Crystal & Space group & Theory & Result \\
\hline
tetragonal Ba5Sr2Ge3As10 & No. 122 & ML-r2SCAN+rVV10 shifted to the HSE06 gap & ordinary-ray index of refraction at a wavelength of 589 nm 3.80 \\
tetragonal Mg8Cd4Zn3BeS16 & No. 119 & ML-r2SCAN+rVV10 and r2SCAN & magnitude of dh 0.00 pC/N \\
hexagonal Hf2ZrTiWC5 & No. 186 & ML-r²SCAN & magnetization M 0.000 μB/atom \\
triclinic MgCoCuZn2As3 & No. 1 & ML-r2SCAN+rVV10 & average phonon wavenumber 161 cm-1 \\
rhombohedral BaAuWGe2 & No. 155 & ML-r²SCAN & CIE 1976 lightness 73.2 \\
trigonal Sr6Li2Ca3Th3Pd7 & No. 152 & ML-r²SCAN & ε″ (interband, 1.25 eV) 25.5 \\
film of Ta3N5(110) on AlGa3N4(010) [wurtzite (11-20)], fit 2 & - & ML-r2SCAN+rVV10 & shortest film–substrate distance 1.87 Å \\
LiGeP3O9 & P212121 & ML-r2SCAN shifted to the HSE06 gap & long-wavelength limit of the optical refractive index n∞ 1.65 \\